Machine-learned estimates follow: all values approximate what the named method would give, and none is a calculation or measurement. Some random noise has been added.

For the trap binding energy (last interstitial only, all species neutral, positive if trapped) for one Na atom in an interstitial position added to the dopant-decorated vacancy Be3V in Si, the ML-estimated HSE06 value is 3.3 eV.
The predicted work of separation after relaxation for a layer of In(101) on a substrate of TeO2(101) (paratellurite structure) with B impurities at 9.3e14 cm⁻² sandwiched between them (remark: this method failed a lab check: a work of adhesion's change between two substrates), using ML-estimated r2SCAN+rVV10, is 0.5 J/m2.
Modelling an interface between Lu and Si(111) containing Na at an interstitial site (remark: an idealized interface) with ML-estimated r2SCAN, one finds that the bulk-to-interface segregation energy is about -1.0 eV.
ML-estimated r2SCAN puts the interfacial segregation energy (energy at the preferred interface site, taking the semiconductor interior as zero) for an extra Ti atom between lattice sites at the junction of Lu (hcp) and Si(111) (remark: an idealized interface) at -2.50 eV.
The entry for Sc on the W sublattice with the Li_i defect as its nearest neighbour in bulk 2H-WSe2 (remark: all defects neutral) records the ML-estimated HSE06 pair binding energy as 1.71 eV.
For the binding energy (energy released when two neutral defects form a neutral pair) of one Mn atom in an interstitial position with Nb on a host lattice site as its nearest neighbour in germanium, ML-estimated HSE06 yields 1.74 eV.
For the neutral binding energy (referenced to the two isolated neutral defects, positive if pairing is favoured) of a single Be atom replacing Si and the Ta-on-Ge substitution side by side in SiGe, ordered as zinc blende (the real alloy is random), ML-estimated HSE06 yields 1.38 eV.
In the case of In on the Si sublattice in the interfacial region of Nb3Rh (relaxed from COD 1538197)/SiGe(110) (remark: an idealized interface), the bulk-to-interface segregation energy from ML-estimated r2SCAN is -1.14 eV.
Within ML-estimated r2SCAN, the relaxed adhesion energy (work per area to split the interface, minimized over which surface keeps the impurity) for SiC(10-10) (4H structure) coated with CuAu(101), with a sheet density of 1.4e15 Mn atoms per cm² at the boundary (remark: not checked against measurements) comes to 2.91 J/m2.
Question: For a single Be atom replacing Si located at the Si(001)/YGa6 boundary (remark: an idealized interface), what is the bulk-to-interface transfer energy (dopant energy at the best interface site minus that in the semiconductor) in ML-estimated r2SCAN? Answer: -2.3 eV.
With the ML-estimated r2SCAN+rVV10 functional, the work of separation after relaxation for an interface holding 5.4 atoms/nm² of F between Pd(111) and orthorhombic perovskite-type SrSnO3(001) (remark: this method failed a lab check: a work of adhesion's change between two substrates) works out to 2.15 J/m2.
Within the ML-estimated HSE06 approximation, the binding energy (energy released when two neutral defects form a neutral pair) for the first-neighbour pair formed by one Ru atom in place of a host Ge atom and one Hf atom in an interstitial position in SiGe, ordered as zinc blende (the real alloy is random) takes the value 2.2 eV.
The value we adopt for the ML-estimated r2SCAN solute segregation energy (energy with the dopant at its preferred interface site less that with it in the semiconductor) of In on Ge(111) with Sn on a host lattice site at the interface (remark: an idealized interface) is -0.4 eV.
Q: What is the ML-estimated HSE06 defect-pair binding energy (all species neutral, positive for attraction) for Br at a site normally held by Ge and the Nb_Ge substitutional defect in adjacent positions in the Ge lattice? A: 1.86 eV.
Applied to a substitutional N atom where amorphous Zr0.7La0.3O1.85 meets Si(001) (remark: an idealized interface; a learned potential made the glass), ML-estimated r2SCAN gives the segregation energy per dopant atom as -2.0 eV.
According to ML-estimated HSE06, the complex binding energy (sum of the two neutral formation energies minus that of the neutral pair) for the 1NN complex of the W_i defect with an interstitial O atom in β-Ga2O3 equals 4.80 eV.
